Surrogate-model predictions

Within ML-predicted HSE, the F_i-Na_i associate in α-quartz silica (remark: shallow levels aren't counted) is found to have a (+1/0) level's depth below the conduction band minimum of 6.89 eV.

Within ML-r²SCAN, Ge_i migration in orthorhombic yttrium fluoride (net charge +4) is found to have a migration barrier of 1.94 eV.

Mn_i migration in ordered zincblende SiGe (doubly positive) was studied in estimated HSE, where its migration barrier equals 0.77 eV.

Within ML-predicted HSE, the Fe_i-H_i associate in Si (silicon) is found to have a complex binding energy for (Fe_i-H_i)× from Fe_i• + H_i′ (positive means attraction) of 1.53 eV.

The Se_O-Fe_i associate in ferroelectric orthorhombic hafnia was studied in ML-predicted HSE, where its complex binding energy for neutral defects (positive means attraction) equals 0.43 eV.

The Li_Zn-Ti_Zn associate in ZnSe (zinc selenide) was studied in estimated HSE, where its complex binding energy for neutral defects (positive means attraction) equals 2.03 eV.

The Nb_Mo-V_Mo associate in 2H-molybdenum disulphide in P63/mmc was studied in surrogate HSE, where its complex binding energy for n-type limit, E_F = E_c (positive means attraction) equals -0.66 eV.

Within ML-HSE, Zn on C's site next to interstitial Fe in C in Fd-3m (remark: shallow levels aren't counted) is found to have a (0/−1) level relative to the valence band maximum of 3.07 eV.

Within ML-predicted HSE, the Sc_In-Sr_Zn associate in InGaZnO4 (IGZO) in P2/m (an ordered alloy) (remark: shallow levels aren't counted) is found to have a (+2/+1) level relative to the valence band maximum of 0.06 eV.

The C_Zn-Li_i associate in ZnO (zinc oxide) was studied in surrogate HSE, where its complex binding energy for (C_Zn-Li_i)••• from C_Zn•• + Li_i• (positive means attraction) equals -0.29 eV.

The Ga_La-Zn_La associate in hexagonal lanthana in P-3m1 was studied in surrogate HSE, where its complex binding energy for neutral defects (positive means attraction) equals 0.34 eV.

The P_Al-Sb_Al associate in α-aluminum oxide was studied in surrogate HSE, where its complex binding energy for (P_Al-Sb_Al)′′′′ from P_Al′′ + Sb_Al′′ (positive means attraction) equals 1.06 eV.

P_i migration in 4H-silicon carbide (singly positive) was studied in estimated r²SCAN, where its migration barrier equals 1.53 eV.

The C_O-N_O associate in wurtzite beryllium oxide was studied in estimated HSE, where its complex binding energy for neutral defects (positive means attraction) equals 2.22 eV.

Within ML-estimated HSE, the Fe_Sr-P_O associate in tetragonal STO (remark: shallow levels aren't counted) is found to have a (+5/+3) level relative to the valence band maximum of 1.75 eV.

Within ML-estimated HSE, the B_N-W_B associate in hexagonal boron nitride (remark: shallow levels aren't counted) is found to have a (+1/0) level relative to the valence band maximum of 3.18 eV.

The C_Ge-K_i associate in Ge (germanium) was studied in ML-estimated HSE, where its complex binding energy for (C_Ge-K_i)• from C_Ge× + K_i• (positive means attraction) equals -0.05 eV.

Be on Zr's site next to Si on Zr's site in HfZrO4 in Pc (an ordered alloy) was studied in surrogate HSE (remark: shallow levels aren't counted), where its (−2/−4) level relative to the valence band maximum equals 5.33 eV.

The C_O-P_In associate in bixbyite indium(III) oxide was studied in ML-estimated HSE, where its complex binding energy for neutral defects (positive means attraction) equals 2.96 eV.

Sb migration by the interstitial mechanism in AlN in P63mc (wurtzite, charge +1) was studied in ML-predicted r²SCAN, where its migration barrier equals 1.65 eV.

Within ML-HSE, the C_Si-Hf_Zr associate in zircon-type ZrSiO4 is found to have a complex binding energy for (C_Si-Hf_Zr)× from C_Si× + Hf_Zr× (positive means attraction) of 0.14 eV.

Within ML-estimated HSE, the Ca_Ga-Ta_Ga associate in monoclinic gallium(III) oxide is found to have a complex binding energy for n-type limit, E_F = E_c (positive means attraction) of 0.2 eV.

Within estimated HSE, the V_Ti-Na_i associate in anatase (titanium dioxide) is found to have a complex binding energy for neutral defects (positive means attraction) of 2.46 eV.

A F-on-N substitution neighboring the vanadium interstitial in GaN (gallium nitride) was studied in ML-predicted HSE, where its complex binding energy for (F_N-vanadium_i)× from F_N× + vanadium_i× (positive means attraction) equals 1.13 eV.

Within ML-estimated HSE, C on F's site next to Ti on Ca's site in CaF2 in Fm-3m (remark: shallow levels aren't counted) is found to have a (+7/+5) level relative to the valence band maximum of 2.89 eV.

The Cl_i-F_i associate in ceria (cerium dioxide) was studied in ML-predicted HSE, where its complex binding energy for neutral defects (positive means attraction) equals 2.24 eV.

Within ML-r²SCAN, diffusion of the Zn_N-V_N complex in rocksalt zirconium nitride is found to have a migration barrier of 3.76 eV.

Within ML-HSE, the F_O-N_O associate in cuprite (copper(I) oxide) is found to have a complex binding energy for (F_O-N_O)′′ from F_O′ + N_O′ (positive means attraction) of -0.38 eV.

The B_Zr-Mo_Zr associate in monoclinic zirconium dioxide was studied in surrogate HSE (remark: shallow levels aren't counted), where its (+2/+1) level relative to the valence band maximum equals 0.65 eV.

The Ga_As-V_As associate in AlAs (aluminum arsenide) was studied in surrogate HSE (remark: shallow levels aren't counted), where its (0/−1) level's depth below the conduction band minimum equals 0.95 eV.

Within surrogate HSE, the Zn_Hf-K_i associate in hafnon (hafnium silicate) is found to have a complex binding energy for (Zn_Hf-K_i)′′′ from Zn_Hf′′ + K_i′ (positive means attraction) of 0.12 eV.

Hf_i migration in ZnTe (zinc telluride) (singly positive) was studied in estimated r²SCAN, where its migration barrier equals 1.69 eV.